Estimates for ideal, clean interfaces

Q: What does surrogate r2SCAN+rVV10 give for antiperovskite Sr₃BiN(110) covered by cubic Cu₃TaS₄(110)?
A: The separation work is 1.51 J/m^2.